AuMo4Ti5 (P4/mmm, tetragonal)
functional: ML-r2SCAN meta-GGA
lowest plasmon energy: 11.2 eV

cobalt metatitanate (P-1, triclinic)
functional: ML-r2SCAN+U
stiffness coefficient c44: 68.4 GPa

Ni3Sr2Ba3Te2As5 (Cmcm, orthorhombic)
functional: ML-r2SCAN+rVV10
reflectance at 650 nm: 38.6 %

BiAgTe2O8 (I-4, tetragonal)
functional: ML-r2SCAN meta-GGA
maximum shear piezoelectric charge constant: 52 pC/N